Approximate values from a learned model

We ran ML-r2SCAN, quasi-harmonic to first order on Sm10Ga2Co3Ir (Ia-3) and found that its mean linear thermal expansion at 300 K by r2SCAN is 11.4 10⁻⁶/K.